Machine-learning estimates, not calculations

crystal	method	remark	work of separation [J/m²]
hexagonal tungsten diselenide (0001) on top of tetragonal AgYTe2(100)	estimated r2SCAN+rVV10	-	0.22
P63/mmc Cr2AlC(10-10) on Pm-3m SrMg(100)	estimated r2SCAN+rVV10	-	1.89
hexagonal dysprosium(10-10) on top of cubic LaCd(110)	estimated r2SCAN+rVV10	-	1.82
CsCl-type TiTc(111) on top of cubic zinc sulfide (110)	estimated r2SCAN+rVV10	this method failed a lab check: work of separation	2.29
orthorhombic tin monosulfide (100) on top of cubic copper(I) bromide (110)	estimated r2SCAN+rVV10	-	0.26
Fd-3m NdMg2(110) on P6/mmm ZrB2(10-11)	estimated r2SCAN+rVV10	-	2.57
R-3 Ba2BiSbO6(10-14) on Pm-3m BaSnO3(110)	estimated r2SCAN+rVV10	-	2.55